rhombohedral AgInO2 (01-12) with a cubic Mg2Sn (111) overlayer by ML-r2SCAN+rVV10 with HSE06 band edges → valence band offset of Mg2Sn with respect to AgInO2 1.96 eV
kesterite-type Cu2ZnSnS4 (001) with a tetragonal Si3Ge (112) [diamond structure (110)] overlayer, lattice match 2 by ML-r2SCAN+rVV10 with HSE06 band edges → valence band offset of Si3Ge with respect to Cu2ZnSnS4 0.52 eV
tetragonal GeO2 (101) with a rhombohedral NaInSe2 (10-14) overlayer by ML-r2SCAN+rVV10 with HSE06 band edges → valence band offset of NaInSe2 with respect to GeO2 2.11 eV
cubic InAs (110) with a cubic ZnSe (100) overlayer by ML-r2SCAN+rVV10 with HSE06 band edges → valence band offset of ZnSe with respect to InAs -0.73 eV
orthorhombic Al2TiO5 (010) with an orthorhombic CaH2 (001) overlayer by ML-r2SCAN+rVV10 with HSE06 band edges → valence band offset of CaH2 with respect to Al2TiO5 2.16 eV
orthorhombic As2SO6 (001) with a tetragonal SnO2 (101) overlayer by ML-r2SCAN+rVV10 with HSE06 band edges → valence band offset of SnO2 with respect to As2SO6 -0.82 eV
cubic Si (110) with a rhombohedral Sb2Te2Se (0001) overlayer, lattice match 2 by ML-r2SCAN+rVV10 with HSE06 band edges → valence band offset of Sb2Te2Se with respect to Si 0.34 eV
monoclinic Zn2V2O7 (021) with a hexagonal InN (0001)A overlayer by ML-r2SCAN+rVV10 with HSE06 band edges → valence band offset of InN with respect to Zn2V2O7 1.47 eV
TiO2 (101) [I41/amd] with a cubic SrF2 (110) overlayer by ML-r2SCAN+rVV10 with HSE06 band edges → valence band offset of SrF2 with respect to TiO2 -2.01 eV
cubic PbS (100) with a rhombohedral BaNiF6 (11-20) overlayer, lattice match 3 by ML-r2SCAN+rVV10 with HSE06 band edges → valence band offset of BaNiF6 with respect to PbS -3.68 eV
trigonal Sm2O2S (0001) with an orthorhombic ZnCl2 (010) overlayer by ML-r2SCAN+rVV10 with HSE06 band edges (remark: 4f levels left out) → valence band offset of ZnCl2 with respect to Sm2O2S -1.64 eV
Fm-3m BaO(100) on Fm-3m SrS(100) by ML-r2SCAN+rVV10 with HSE06 band edges → valence band offset of BaO with respect to SrS -0.14 eV
orthorhombic LaBO3 (011) with a hexagonal AlN (10-10) overlayer by ML-r2SCAN+rVV10 with HSE06 band edges → valence band offset of AlN with respect to LaBO3 1.59 eV
Fm-3m NaF(100) on Pm-3m KHgF3(100) by ML-r2SCAN+rVV10 with HSE06 band edges → valence band offset of NaF with respect to KHgF3 -2.25 eV
cubic Ba2MgWO6 (111) with a trigonal MgBr2 (0001) overlayer by ML-r2SCAN+rVV10 with HSE06 band edges → valence band offset of MgBr2 with respect to Ba2MgWO6 -2.93 eV
β-TeO3 (0001) with a hexagonal MoS2 (0001) overlayer by ML-r2SCAN+rVV10 with HSE06 band edges → valence band offset of MoS2 with respect to TeO3 2.74 eV
InSe (0001) [P63/mmc] with a cubic CdTe (110) overlayer by ML-r2SCAN+rVV10 with HSE06 band edges → valence band offset of CdTe with respect to InSe 0.25 eV
B1 KF (100) with a cubic CaSe (100) overlayer by ML-r2SCAN+rVV10 with HSE06 band edges → valence band offset of CaSe with respect to KF 5.11 eV
tetragonal Ga2Te5 (100) with a layered perovskite Ca3Ti2O7 (100) overlayer by ML-r2SCAN+rVV10 with HSE06 band edges → valence band offset of Ca3Ti2O7 with respect to Ga2Te5 0.12 eV
cubic BeSe (110) with a tetragonal K2PdCl4 (001) overlayer by ML-r2SCAN+rVV10 with HSE06 band edges → valence band offset of K2PdCl4 with respect to BeSe 1.15 eV
orthorhombic ScAlN2 (100) [wurtzite (11-20)] with a cubic BaF2 (111) overlayer by ML-r2SCAN+rVV10 with HSE06 band edges → valence band offset of BaF2 with respect to ScAlN2 -4.92 eV
Fm-3m CaS(100) on P31c Si3N4(10-10) by ML-r2SCAN+rVV10 with HSE06 band edges → valence band offset of CaS with respect to Si3N4 0.53 eV
cubic GaAs (111)B with an orthorhombic SiSe2 (100) overlayer by ML-r2SCAN+rVV10 with HSE06 band edges → valence band offset of SiSe2 with respect to GaAs -2.10 eV
hexagonal MoSe2 (0001) with a cubic ZnGa2O4 (110) overlayer by ML-r2SCAN+rVV10 with HSE06 band edges → valence band offset of ZnGa2O4 with respect to MoSe2 -2.85 eV
tetragonal Rb2HgO2 (101) with an orthorhombic perovskite BaTiO3 (010) overlayer by ML-r2SCAN+rVV10 with HSE06 band edges → valence band offset of BaTiO3 with respect to Rb2HgO2 -0.84 eV
t-HfO2 (001) with a tetragonal Cu2CdSiTe4 (001) overlayer by ML-r2SCAN+rVV10 with HSE06 band edges → valence band offset of Cu2CdSiTe4 with respect to HfO2 4.48 eV
Cc Ga2Se3(010) on F-43m ScPdSb(100) by ML-r2SCAN+rVV10 with HSE06 band edges → valence band offset of Ga2Se3 with respect to ScPdSb -1.45 eV
half-Heusler TaRuSb (110) with an orthorhombic Ca3SiO (110) overlayer by ML-r2SCAN+rVV10 with HSE06 band edges → valence band offset of Ca3SiO with respect to TaRuSb 0.64 eV
tetragonal Sm2O2Te (103) with an ε-GaSe (0001) overlayer by ML-r2SCAN+rVV10 with HSE06 band edges (remark: 4f levels left out) → valence band offset of GaSe with respect to Sm2O2Te -1.01 eV
monoclinic LuNbO4 (010) with a tetragonal Cu2ZnGeS4 (110) overlayer by ML-r2SCAN+rVV10 with HSE06 band edges → valence band offset of Cu2ZnGeS4 with respect to LuNbO4 2.91 eV
orthorhombic SiSe2 (010) with a cubic SrSe (100) overlayer by ML-r2SCAN+rVV10 with HSE06 band edges → valence band offset of SrSe with respect to SiSe2 1.47 eV
tetragonal Bi2O2Se (101) with a sulvanite-type Cu3TaTe4 (100) overlayer by ML-r2SCAN+rVV10 with HSE06 band edges → valence band offset of Cu3TaTe4 with respect to Bi2O2Se 0.34 eV